Task: estimate the ML-r2SCAN+U result for HMnIn2O6 (space group P21/c, monoclinic) (remark: without LO-TO splitting).
Answer: highest-frequency Γ mode without LO–TO splitting 2338 cm^-1

Task: estimate the ML-HSE06+SOC result for the AlGaN (62.5% Al)/InGaN (18.75% In) heterojunction, pseudomorphic on GaN(0001) (remark: this method failed a lab check).
Answer: VBO (Al0.625Ga0.375N relative to In0.1875Ga0.8125N) -0.60 eV

Q: What does ML-r2SCAN with hybrid band edges give for amorphous Ti0.9Al0.1O1.95 on monolayer WSe2 (remark: a learned potential made the glass; this method failed a lab check)?
A: The ΔEc (barrier for electrons) is -0.33 eV.

Task: estimate the ML-DFT-r2SCAN result for Ta2AuC (space group R-3m, rhombohedral).
Answer: compression modulus 225 GPa